{"compound": "zircon-type praseodymium chromate(V)", "system": "(100) face, from the bulk band edges", "method": "ML-r²SCAN+U", "remark": "4f levels left out", "ionisation energy [eV]": 5.56}
{"compound": "Eu₂PtWO₆", "space_group": "C2/m", "method": "ML-r2SCAN meta-GGA", "bulk modulus B0 [GPa]": 147}
{"compound": "amorphous Ti₀.₅₅P₀.₂₉La₀.₁₆O₂.₀₆₅", "method": "ML-r²SCAN with HSE06's shift", "remark": "a learned potential made the glass; this method failed a lab check", "estimated Tauc optical gap [eV]": 4.25}
{"compound": "Sr₂La₄P₃O₂", "space_group": "I4/mmm", "system": "(001) face", "method": "ML-RPBE", "RPBE adsorption energy of H [eV]": -0.21}